{"formula": "interface between Na(110) and SrMoO3(110)", "xc": "ML-r2SCAN+rVV10", "interlayer distance at the interface [Å]": 1.5}
{"formula": "interface between Pb(111) and SrO-ended SrTiO3(001)", "xc": "ML-r2SCAN+rVV10", "interlayer distance at the interface [Å]": 3.0}
{"formula": "interface between Sb(0001) and B-ended MgB2(0001)", "xc": "ML-r2SCAN+rVV10", "interlayer distance at the interface [Å]": 2.1}
{"formula": "interface between Hf(0001) and B-ended TiB2(0001)", "xc": "ML-r2SCAN+rVV10", "interlayer distance at the interface [Å]": 1.7}
{"formula": "interface between Bi(0001) and GaPO4(01−12)", "xc": "ML-r2SCAN+rVV10", "interlayer distance at the interface [Å]": 2.1}
{"formula": "interface between Ag(001) and KBr(110)", "xc": "ML-r2SCAN+rVV10", "interlayer distance at the interface [Å]": 2.9}
{"formula": "In(101) on LaInO3(010) (orthorhombic perovskite structure)", "xc": "ML-r2SCAN+rVV10", "interlayer distance at the interface [Å]": 1.8}
{"formula": "interface between CuZn(110) and CaZrO3(001)", "xc": "ML-r2SCAN+rVV10", "interlayer distance at the interface [Å]": 2.1}
{"formula": "interface between Ru(0001) and NbN(110)", "xc": "ML-r2SCAN+rVV10", "interlayer distance at the interface [Å]": 2.0}
{"formula": "interface between K(110) and corundum-type In2O3(11−20)", "xc": "ML-r2SCAN+rVV10", "interlayer distance at the interface [Å]": 1.6}
{"formula": "interface between NiAl(110) and B-ended HfB2(0001)", "xc": "ML-r2SCAN+rVV10", "interlayer distance at the interface [Å]": 1.8}
{"formula": "interface between Na(110) and NbC(110)", "xc": "ML-r2SCAN+rVV10", "interlayer distance at the interface [Å]": 2.1}
{"formula": "interface between Ba(110) and MgB2(10−11)", "xc": "ML-r2SCAN+rVV10", "interlayer distance at the interface [Å]": 2.5}
{"formula": "Ga(010) on LiCl(001) (rock salt structure)", "xc": "ML-r2SCAN+rVV10", "interlayer distance at the interface [Å]": 3.4}
{"formula": "interface between Rh(001) and B-ended ZrB2(0001)", "xc": "ML-r2SCAN+rVV10", "interlayer distance at the interface [Å]": 1.8}
{"formula": "interface between Os(0001) and V2O5(001)", "xc": "ML-r2SCAN+rVV10", "interlayer distance at the interface [Å]": 1.8}
{"formula": "interface between Ce(001) and Mo2C(101)", "xc": "ML-r2SCAN+rVV10", "interlayer distance at the interface [Å]": 1.8}
{"formula": "Os(0001) on RhSi(110) (FeSi structure)", "xc": "ML-r2SCAN+rVV10", "interlayer distance at the interface [Å]": 1.8}
{"formula": "Pd(111) on Ta2C(0001) (anti-CdI2 structure)", "xc": "ML-r2SCAN+rVV10", "interlayer distance at the interface [Å]": 2.2}
{"formula": "interface between Cu(001) and PbO(001)", "xc": "ML-r2SCAN+rVV10", "interlayer distance at the interface [Å]": 2.5}
{"formula": "interface between Ga(010) and BaO(001)", "xc": "ML-r2SCAN+rVV10", "interlayer distance at the interface [Å]": 2.5}
{"formula": "CuAu(101) on ZrN(001) (rock salt structure)", "xc": "ML-r2SCAN+rVV10", "interlayer distance at the interface [Å]": 2.5}
{"formula": "interface between CuZn(110) and YTaO4(−111)", "xc": "ML-r2SCAN+rVV10", "interlayer distance at the interface [Å]": 2.1}
{"formula": "interface between Ni(111) and CaCO3(10−14)", "xc": "ML-r2SCAN+rVV10", "interlayer distance at the interface [Å]": 2.1}